C16H10O5 (Pc) by ML-r²SCAN+rVV10 -> conduction-band effective mass 6.1 m₀
C10H12ZrN2Se6 (C2/c) by ML-r²SCAN+rVV10 -> conduction-band effective mass 3.0 m₀
CrNa2F5 (C2/c) by ML-r²SCAN+U -> conduction-band effective mass 7.5 m₀
Ta2BaS4 (Pbcm) by ML-r²SCAN+rVV10 -> conduction-band effective mass 0.63 m₀
KSrB3H12 (Pna2_1) by ML-r²SCAN -> conduction-band effective mass 1.62 m₀
NiZnLi2F6 (Fm-3m) by ML-r²SCAN+U -> conduction-band effective mass 6.0 m₀
PbSrBa2Se4 (P2/m) by ML-r²SCAN+rVV10 -> conduction-band effective mass 0.39 m₀
BeNaKI4 (P2_1/m) by ML-r²SCAN+rVV10 -> conduction-band effective mass 0.45 m₀
NpUO4 (R-3m) by ML-r²SCAN+U -> conduction-band effective mass 4.6 m₀
SrAg3MnC6N6 (P312) by ML-r²SCAN -> conduction-band effective mass 1.12 m₀
CrRbBr3 (C2/c) by ML-r²SCAN+U+rVV10 -> conduction-band effective mass 4.9 m₀
C10H22Cl4N2Cd (P21/c) by ML-r²SCAN+rVV10 -> conduction-band effective mass 1.24 m₀